According to ML-r2SCAN with HSE06 band edges, a lithium-on-oxygen substitution ($\mathrm{Li_{O}}$) in CaFe2O4-type strontium scandate (defect formation energy minimized over growth conditions) (remark: further charges may be stable) has a defect formation energy at mid-gap of 0.29 eV.
At the ML-r²SCAN level, a (20-1) slab of monoclinic La$_{5}$YN$_{4}$ [C2/m] shows a vacuum work function of 2.79 eV.
At the ML-r2SCAN with HSE06 band edges level, the interface between HfN and Ga$_{2}$AsP(001) (remark: this method failed a lab check) shows a Schottky barrier height for electrons of 1.10 eV.
According to an ML model of a dielectric-dependent hybrid + spin-orbit coupling, the β-Al$_{1.25}$In$_{0.25}$Ga$_{0.5}$O$_{3}$/β-Ga$_{0.5}$Al$_{1.5}$O$_{3}$ heterojunction grown on β-Al$_{0.75}$In$_{0.25}$GaO$_{3}$(001) (remark: this method failed a lab check) has a VBO (β-Al$_{1.25}$In$_{0.25}$Ga$_{0.5}$O$_{3}$ relative to β-Al$_{1.5}$Ga$_{0.5}$O$_{3}$) of 0.08 eV.
According to ML-r2SCAN and r2SCAN+rVV10, CaN2Cl12 [P-1] has an optical permittivity ε$_{opt}$ of 3.26.
According to ML-RPBE, a (112) slab of tetragonal SrCoPt$_{4}$AuSn [P4/mmm] has a DFT-RPBE OH adsorption energy of -0.05 eV.
According to ML-r²SCAN, the (010) surface of Rh16Pt7Ta [Cm] has a surface energy γ of 2.56 J m⁻².
According to ML-r²SCAN, orthorhombic BaBi$_{2}$B$_{4}$O$_{10}$ [Pmm2] (evaluated at temperature T = 300 K) has a lattice thermal conductivity κ$_{l}$ in the absence of isotopic disorder of 2.79 W/(m K).